Estimated by a model fitted to DFT

Compound & Method & Remark & Work of separation [J/m2] \\
\hline
Ti(0001) on a BaF2(110) substrate & estimated r²SCAN+rVV10 & this method failed a lab check: a work of adhesion's change between two substrates & 0.91 \\
Fm-3m Au(100) on F-43m ZnS(110) & estimated r²SCAN+rVV10 & this method failed a lab check: work of separation & 0.91 \\
Cu(001) on a TiN(110) substrate & estimated r²SCAN+rVV10 & this method has passed no lab check, and failed one on pairs that react & 2.89 \\
film of Pd7Se4(010) (P21212) on ZrO2(100) (P42/nmc) & estimated r²SCAN+rVV10 & this method failed a lab check: work of separation & 1.32 \\
film of Ru(0001) (P63/mmc) on HgIn(01-12) (R-3m) & estimated r²SCAN+rVV10 & - & 2.9 \\
Pm-3n Nb3Au(111) on P21/m Pt6Si5(001) & estimated r²SCAN+rVV10 & - & 3.92 \\
film of CaB2O4(001) (Pbcn) on PbTiO3(100) (P4mm) & estimated r²SCAN+rVV10 & - & 1.15 \\
film of NbFeSb(110) (F-43m) on Rb2HgO2(001) (I4/mmm) & estimated r²SCAN+rVV10 & - & 0.3 \\